A fitted model's guesses for materials that may not exist:

Task: estimate the ML-PBE0 result for rubidium perrhenate (RbReO₄) (No. 14).
Answer: static εr 5.3

Q: What does ML-HSEsol give for Ga₃B₆C₂N₁₁ (No. 42)?
A: The static εr is 7.

Task: estimate the ML-DFT (r2SCAN) result for Zr₃SnO₈ (No. 3).
Answer: static εr 20

Task: estimate the ML-r2SCAN+U and HSE06 result for Ti9VO20 (P1).
Answer: static εr 48

Q: What does ML-r2SCAN, with PBEsol+U's ε∞ give for Cd3ZnTe4 (I-42m)?
A: The static εr is 11.

Task: estimate the ML-hybrid DFT (HSE06) result for Li₂Ti₁₂O₂₅ (No. 1).
Answer: static εr 29

Q: What does ML-r2SCAN and r2SCAN+rVV10 give for GaIrSe₃ (No. 12)?
A: The static εr is 12.

Task: estimate the ML-r2SCAN+U and PBEsol+U result for Ca₇Mg₁₄Fe₄As₃O₃₄ (No. 1).
Answer: static εr 13

Q: What does ML-hybrid DFT (HSE06) give for Ba5Al6V4O24 (I4122)?
A: The static εr is 10.

Q: What does ML-r2SCAN+U, with HSE06's ε∞ give for Cu₂MnZr₂O₈ (No. 31)?
A: The static εr is 18.

Q: What does ML-r2SCAN and r2SCAN+rVV10 give for Na₃OCl (No. 146)?
A: The static εr is 7.

Q: What does ML-r2SCAN and r2SCAN+rVV10 give for PbIn₂S₄ (No. 63)?
A: The static εr is 56.

Q: What does ML-r2SCAN and r2SCAN+rVV10 give for Rb₂LiLuI₆ (No. 164)?
A: The static εr is 8.

Q: What does ML-r2SCAN+U and HSE06 give for Rb2VF6 (Cmcm)?
A: The static εr is 7.

Q: What does ML-r2SCAN+U and HSE06 give for TaNb2FeBi2O12 (Pc)?
A: The static εr is 63.

Task: estimate the ML-DFT (r2SCAN) result for LaSb3P2S2O14 (P-1).
Answer: static εr 16